Estimated by a model fitted to DFT

Within ML-HSE06, a nickel–nitrogen defect pair (Niᵢ–Nᵢ) in baddeleyite-type HfO₂ is found to have a binding energy for n-type limit, EF = Ec (> 0 is attractive) of 0.22 eV. A fluorine–nickel defect pair (Fᵢ–Ni_Ga) in wurtzite GaN was studied in estimated HSE06, where its binding energy for (Ni_Ga-Fᵢ)⁰ formed from Ni_Ga⁰ + Fᵢ⁰ (> 0 is attractive) equals 1.11 eV. An oxygen–vacancy defect pair (Oᵢ–V_Al) in alpha-Al₂O₃ (R-3c, #167) was studied in ML-predicted HSE06, where its binding energy for (V_Al-Oᵢ)⁵⁻ formed from V_Al³⁻ + Oᵢ²⁻ (> 0 is attractive) equals -1.02 eV.